Surrogate-model predictions

Task: estimate the ML-estimated r2SCAN+rVV10 result for Pb(001) deposited on molybdite-structured MoO3(100) (remark: this method failed a lab check: a work of adhesion's change between two substrates).
Answer: W_sep 0.61 J/m2

Q: What does ML-estimated r2SCAN+rVV10 give for Er2O2Se(0001) [P-3m1] grown on ZnO(0001)A [P6_3mc]?
A: The W_sep is 1.91 J/m2.